Estimates, from a fitted model

Columns: ML-estimated volume per atom [Å³]; ML-estimated enthalpy of formation [eV atom⁻¹]; ML-estimated hardness [GPa]; ML-estimated thermal conductivity [W/mK]
Eu2ReH10N2Cl8 15.99 -1.2 1.38 1.00
Na₈LiGaN₄ 16.04 -0.24 3.65 2.51
Zn₂PdAu 14.79 -0.42 2.07 90
Rb₂TmGaSi₄O₁₂ 14.82 -3.1 6.9 1.87
Sm₂Rh₂Au₂O₉ (Pbcn, no. 60) 12.70 -1.7 8.3 2.81
SbH₅I₆N₇O 22.1 -0.11 0.97 1.14
CeGaS₃ 22.4 -1.7 3.41 1.27
SbH₇Si₅O₂Cl₄ 19.20 -0.77 1.53 1.93
K₂GdPWO₈ 15.61 -2.8 3.97 1.49
Cs₂RbAgF₆ 20.3 -2.3 2.02 0.84
NaCsPOF₅ 16.66 -3.0 1.39 0.76
Nb0.7Te2Mo0.3 25.9 -0.44 2.17 2.46
ZrNiHg₂ 18.07 -0.33 3.34 15.7
Y3AlN 21.4 -1.0 9.2 21.3
LaCe2Zn4Cu2 21.4 -0.33 3.16 10.0
Tl₂Cd₃O₄ 16.86 -1.0 2.10 1.95
GaIF6 14.62 -2.1 2.71 1.50
NbCRu₂ (Fm3̄m, no. 225) 12.32 -0.33 11.1 24.4
Eu₄As₇Mg₈ (P2₁/m, no. 11) 24.3 -1.1 4.18 4.14
Co₄Se₉Bi₂ 20.2 -0.38 2.84 1.23
Gd₂Cl₃F₁₁ (P2₁/c, no. 14) 16.95 -2.5 1.40 1.32
NaSbSe₃ 27.8 -0.52 0.57 0.90
Na4CeGeAs3 24.6 -0.72 2.88 1.46
Ce₈C₄I₉N₇ 26.3 -1.5 3.18 2.26
BaRu₄In₁₂ 22.4 -0.24 3.83 3.93
K₃NdSi₃H₂O₁₀ 14.02 -2.8 4.42 1.24
VP₂AgS₇ 20.9 -0.47 2.06 1.50
Mn₀.₀₅Zr₀.₉₅N 11.98 -1.9 20.7 35.4
NaH3I3C3O3Cl 20.7 -0.66 1.20 1.17
YbPGe₂ 20.3 -0.66 4.57 12.5
HoSb₂Ru₂ 19.77 -0.60 4.12 13.5
Mg₃B₂S₆ 18.53 -1.1 3.22 3.06